# Properties predicted by machine learning for real and hypothetical materials (not first-principles results)

Crystal & Space group & Functional & Speed of sound (longitudinal) [km s⁻¹] \\
\hline
LaPO4 & C222_1, orthorhombic & ML-r2SCAN meta-GGA & 5.93 \\
InSn4Mg & C2/m, monoclinic & ML-r2SCAN meta-GGA & 2.95 \\
BaSrMgN & R-3m & ML-r2SCAN meta-GGA & 3.25 \\
Sc3Ag2Zn & P-3m1, trigonal & ML-r2SCAN meta-GGA & 4.79 \\